Machine-learning estimates, not calculations

beta-silicon nitride (No. 176), defect pair of a C substitutional on N and a C substitutional on N (CN–CN) | surrogate hybrid DFT (HSE06) | pairing energy (positive means attraction) for C_N× + C_N× ⇌ (C_N–C_N)×: 0.83 eV
m-hafnium oxide, defect pair of a La substitutional on Hf and a Hf-on-O antisite (LaHf–HfO) | ML-estimated hybrid DFT (HSE06) | pairing energy (positive means attraction) for Hf_O′ + La_Hf′ ⇌ (Hf_O–La_Hf)′′: 0.44 eV
wurtzite GaN (P63mc), O on N's site next to interstitial Ga | ML-predicted hybrid DFT (HSE06) | pairing energy (positive means attraction) for neutral pair from neutral constituents: 0.82 eV
beta-gallium oxide, defect pair of F in an interstitial position and a La substitutional on Ga (Fᵢ–La_Ga) | ML-hybrid DFT (HSE06) | pairing energy (positive means attraction) for neutral pair from neutral constituents: 0.68 eV
c-indium oxide, defect pair of an Y substitutional on In and a F substitutional on O (YIn–FO) | ML-estimated hybrid DFT (HSE06) | pairing energy (positive means attraction) for F_O• + Y_In× ⇌ (F_O–Y_In)•: 0.1 eV
sphalerite-type cadmium telluride, defect pair of a Sc substitutional on Cd and a Hf substitutional on Cd (ScCd–HfCd) | ML-estimated hybrid DFT (HSE06) (remark: shallow levels aren't counted) | transition level (+1/+3) above E_v: 1.22 eV
4H-silicon carbide, S interstitial migration, charge state -2 | ML-predicted DFT (r2SCAN) | migration barrier: 1.76 eV
2H-aluminum nitride, defect pair of an Y substitutional on Al and an As substitutional on N (YAl–AsN) | ML-estimated hybrid DFT (HSE06) | pairing energy (positive means attraction) for As_N× + Y_Al× ⇌ (As_N–Y_Al)×: -0.19 eV
zircon-type hafnium silicate, defect pair of a Si vacancy defect and a Zr substitutional on Si (VSi–ZrSi) | estimated hybrid DFT (HSE06) | pairing energy (positive means attraction) for Zr_Si• + Vac_Si× ⇌ (Zr_Si–Vac_Si)•: 1.36 eV
silicon-I, defect pair of Be in an interstitial position and a substitutional Au impurity (Beᵢ–Au_Si) | ML-predicted hybrid DFT (HSE06) | pairing energy (positive means attraction) for Au_Si× + Beᵢ• ⇌ (Au_Si–Beᵢ)•: 1.35 eV
carbon (No. 227), defect pair of Mn in an interstitial position and interstitial C (Mnᵢ–Cᵢ) | ML-hybrid DFT (HSE06) (remark: shallow levels aren't counted) | double donor level (+1/+2) above E_v: 0.64 eV
CuAu-I ordered InGaAs₂, defect pair of an As vacancy defect and a Li substitutional on In (VAs–LiIn), an ordered alloy | surrogate hybrid DFT (HSE06) | pairing energy (positive means attraction) for neutral pair from neutral constituents: 1.46 eV
rhombohedral lithium tantalate, Si interstitial migration, charge state +2 | ML-predicted hybrid DFT (HSE06) | migration barrier: 1.48 eV
zincite (zinc oxide), defect pair of a Ti substitutional on Zn and a Sn substitutional on Zn (TiZn–SnZn) | ML-predicted hybrid DFT (HSE06) (remark: shallow levels aren't counted) | transition level (+2/+4) above E_v: 1.47 eV
h-boron nitride (No. 194), defect pair of Cu in an interstitial position and a B-on-N antisite (Cuᵢ–B_N) | ML-predicted hybrid DFT (HSE06) (remark: shallow levels aren't counted) | double donor level (+1/+2) above E_v: 0.57 eV
rutile tin dioxide (No. 136), defect pair of a Te substitutional on O and a C substitutional on Sn (TeO–CSn) | ML-hybrid DFT (HSE06) (remark: shallow levels aren't counted) | transition level (0/+2) above E_v: 1.51 eV
alpha-Al2O3 (R-3c), C on O's site next to S on O's site | ML-estimated hybrid DFT (HSE06) (remark: shallow levels aren't counted) | double donor level (+1/+2) below E_c: 4.99 eV
rock-salt magnesium oxide, defect pair of H in an interstitial position and Co in an interstitial position (Hᵢ–Coᵢ) | estimated hybrid DFT (HSE06) (remark: shallow levels aren't counted) | double acceptor level (-2/-1) above E_v: 6.5 eV
fluorite-type cobalt disilicide, Vac_Si-mediated Ag_Si diffusion | ML-predicted DFT (r2SCAN) | migration barrier: 1.78 eV
2H-tungsten diselenide, defect pair of a B substitutional on W and a B substitutional on W (BW–BW) | ML-estimated hybrid DFT (HSE06) | pairing energy (positive means attraction) for neutral pair from neutral constituents: 0.64 eV
alpha-quartz SiO2 (P3221), F on O's site next to Fe on Si's site | ML-hybrid DFT (HSE06) (remark: shallow levels aren't counted) | transition level (-2/0) above E_v: 6.44 eV
zircon-type ZrSiO₄, defect pair of an Y substitutional on Zr and an In substitutional on Zr (YZr–InZr) | surrogate hybrid DFT (HSE06) (remark: shallow levels aren't counted) | acceptor level (-1/0) above E_v: 0.61 eV
rutile germanium dioxide (No. 136), defect pair of a Se substitutional on O and a Sc substitutional on Ge (SeO–ScGe) | ML-predicted hybrid DFT (HSE06) | pairing energy (positive means attraction) for Sc_Ge′ + Se_O•• ⇌ (Sc_Ge–Se_O)•: 1.23 eV
rhombohedral lanthanum aluminate (No. 167), defect pair of a S substitutional on O and a C substitutional on O (SO–CO) | surrogate hybrid DFT (HSE06) | pairing energy (positive means attraction) for C_O•• + S_O× ⇌ (C_O–S_O)••: 1.46 eV